Output of a DFT surrogate for known or invented materials (not calculations):

crystal, functional, remark, energy of formation [eV/atom]
a-Y₀.₅₄Si₀.₃₇Mg₀.₀₉O₁.₆₄, ML-r²SCAN+rVV10, a learned potential made the glass, -3.49
amorphous La66Si15Lu14Nb5 oxide, ML-r²SCAN+rVV10, a learned potential made the glass, -3.60
a-Zr₀.₄₁Pt₀.₃₄N₀.₁₃Ti₀.₁₂, ML-r2SCAN meta-GGA, a learned potential made the glass, -1.05
a-Te₀.₅Se₀.₃₈Ge₀.₁₂, ML-r²SCAN+rVV10, a learned potential made the glass, 0.02
a-Sn₀.₈₆Te₀.₀₈Zn₀.₀₆O₁.₉₄, ML-r²SCAN+rVV10, a learned potential made the glass, -1.70
a-Se₀.₄₉Ge₀.₂₄Te₀.₁₅Sb₀.₁₂, ML-r²SCAN+rVV10, a learned potential made the glass, -0.13
amorphous Hf54Te46 oxide, ML-r²SCAN+rVV10, a learned potential made the glass, -2.50
a-Y₀.₅₅Hf₀.₄₅O₁.₇₂, ML-r²SCAN+rVV10, a learned potential made the glass, -3.77